Machine-learning estimates, not calculations

We ran surrogate DFT-HSE06 on a Sb-on-Ce substitution next to a Nb-on-Ce substitution in cubic CeO2 and found that its complex binding energy (Nb_Ce^2+ + Sb_Ce^+ ⇌ (Nb_Ce–Sb_Ce)^3+, > 0 is attractive) is 0.16 eV.
We ran ML-predicted DFT-HSE06 on an O vacancy next to a Ti-on-Sc substitution in cubic Sc2O3 and found that its complex binding energy (Ti_Sc^- + V_O^0 ⇌ (Ti_Sc–V_O)^-, > 0 is attractive) is 0.36 eV.
We ran estimated DFT-r2SCAN on Li migration by the vacancy mechanism in Nb (Im-3m) (bcc, on Nb's site, paired with a vacancy of Nb) and found that its migration barrier is 0.9 eV.
When a Sc-on-In substitution next to a Mo-on-In substitution in bixbyite In2O3 (Ia-3, cubic) is calculated with surrogate DFT-HSE06 (remark: shallow levels aren't counted), the (3+/2+) level relative to the valence band maximum is 1.64 eV.
When a Sn-on-Cd substitution next to a C-on-Te substitution in CdTe is calculated with surrogate DFT-HSE06, the complex binding energy (C_Te^2- + Sn_Cd^2+ ⇌ (C_Te–Sn_Cd)^0, > 0 is attractive) is 1.61 eV.
When a C interstitial defect next to a Be-on-Al substitution in α-Al2O3 is calculated with ML-estimated DFT-HSE06, the complex binding energy (Be_Al^- + C_i^+ ⇌ (Be_Al–C_i)^0, > 0 is attractive) is 1.5 eV.
When a Ti-on-Si substitution next to a Fe-on-Si substitution in β-Si3N4 (P63/m, hexagonal) is calculated with ML-DFT-HSE06 (remark: shallow levels aren't counted), the (-/2-) level relative to the valence band maximum is 3.78 eV.
When a Cl interstitial defect next to a B-on-Mo substitution in molybdenite (MoS2) (P63/mmc, hexagonal) is calculated with ML-predicted DFT-HSE06, the complex binding energy (B_Mo^2- + Cl_i^+ ⇌ (B_Mo–Cl_i)^-, > 0 is attractive) is 2.02 eV.
When a Zr-on-Ga substitution next to a S-on-As substitution in GaAs is calculated with ML-estimated DFT-HSE06, the complex binding energy (S_As^+ + Zr_Ga^+ ⇌ (S_As–Zr_Ga)^2+, > 0 is attractive) is -0.3 eV.
We ran ML-DFT-HSE06 on a K interstitial defect next to a C vacancy in 4H-SiC (remark: shallow levels aren't counted) and found that its (2+/+) level relative to the valence band maximum is 1.14 eV.
When an O vacancy next to a Re-on-Hf substitution in orthorhombic HfO2 (Pca21, orthorhombic) is calculated with ML-predicted DFT-HSE06 (remark: shallow levels aren't counted), the (3-/4-) level relative to the valence band maximum is 5.53 eV.
We ran surrogate DFT-HSE06 on a N vacancy next to a Lu-on-Ga substitution in GaN and found that its complex binding energy (Lu_Ga^0 + V_N^+ ⇌ (Lu_Ga–V_N)^+, > 0 is attractive) is 0.35 eV.
When a Zr-on-B substitution next to a S-on-As substitution in c-BAs is calculated with ML-estimated DFT-HSE06, the complex binding energy (neutral defects, > 0 is attractive) is 1.58 eV.
When Sn on C's site next to interstitial Co in C (Fd-3m) is calculated with ML-DFT-HSE06, the complex binding energy (Sn_C^0 + Co_i^0 ⇌ (Sn_C–Co_i)^0, > 0 is attractive) is 0.3 eV.
We ran ML-estimated DFT-HSE06 on a Ca-on-In substitution next to an As-on-P substitution in InP (remark: shallow levels aren't counted) and found that its (0/-) level relative to the valence band maximum is 0.21 eV.
When a Nb-on-Si substitution next to an Ag-on-Si substitution in zircon-type HfSiO4 is calculated with ML-predicted DFT-HSE06 (remark: shallow levels aren't counted), the (+/0) level's depth below the conduction band minimum is 6.19 eV.
We ran estimated DFT-HSE06 on a Ti-on-La substitution next to an As-on-O substitution in A-La2O3 (remark: shallow levels aren't counted) and found that its (0/-) level relative to the valence band maximum is 4.17 eV.
When a vanadium interstitial defect next to a Cu interstitial defect in AlAs is calculated with ML-DFT-HSE06, the complex binding energy (Cu_i^0 + vanadium_i^0 ⇌ (Cu_i–vanadium_i)^0, > 0 is attractive) is 1.06 eV.
When a Cl interstitial defect next to C at a substitutional site in Ge is calculated with ML-estimated DFT-HSE06, the complex binding energy (C_Ge^0 + Cl_i^0 ⇌ (C_Ge–Cl_i)^0, > 0 is attractive) is 0.55 eV.
We ran ML-estimated DFT-HSE06 on interstitial Cu next to interstitial H in CaF2 (Fm-3m) and found that its complex binding energy (neutral defects, > 0 is attractive) is 3.6 eV.
When a C interstitial defect next to a Na-on-Ga substitution in GaP is calculated with estimated DFT-HSE06 (remark: shallow levels aren't counted), the (+/0) level relative to the valence band maximum is 0.12 eV.
We ran surrogate DFT-HSE06 on P at a substitutional site next to Ag at a substitutional site in Si and found that its complex binding energy (Fermi level at the valence band maximum, > 0 is attractive) is 0.52 eV.
We ran ML-estimated DFT-HSE06 on a Mg-on-Al substitution next to an In-on-La substitution in rhombohedral LaAlO3 (R-3c, rhombohedral) (remark: shallow levels aren't counted) and found that its (+/0) level relative to the valence band maximum is 0.36 eV.
When interstitial Zn diffusion in α-quartz SiO2 (q = +1) is calculated with ML-DFT-r2SCAN, the migration barrier is 0.1 eV.